Learned estimates of DFT results for known or invented materials (not first-principles results)

ML-r²SCAN run on SrMg14ZnO16 (space group #123) finished: distance to the next conduction band = 2.15 eV
ML-r²SCAN run on Cd3HgPoS5 (space group Pbcn) finished: distance to the next conduction band = 0.09 eV